| Crystal | Space group | Theory | Result |
|---|---|---|---|
| VH4TcO4 | I41/a | ML-r2SCAN+rVV10 | electron mass (in the ab plane) 2.8 m_e |
| Eu1 Na1 O12 P4 | Amm2, orthorhombic | ML-r2SCAN | widest phonon gap 124 cm-1 |
| F6 Ga1 K2 Na1 | R-3m, rhombohedral | ML-r2SCAN | vibrational free energy (100 K) 41 meV/atom |
| C3 Er6 O1 S2 | C2/m, monoclinic | ML-r2SCAN | interband ε2 (5 eV) 5.8 |
| Au1 Cl6 Cs1 Si2 | Pa-3, cubic | ML-r2SCAN | elastic constant (C12) 6 GPa |
| Ta3Sn2O2F15 | P-6 | ML-r2SCAN+rVV10 shifted to the HSE06 gap | refractive index at 589 nm (along c) 1.8 |
| Cd1 Cs4 Mn3 O8 | P-3m1, trigonal | ML-HSE06 | estimated least direct gap 3.2 eV |
| Ga4 Ge2 Mn1 Y2 | I4/mmm, tetragonal | ML-r2SCAN | absorption of a small sphere in water (700 to 1350 nm) 4.7 μm²/μm³ |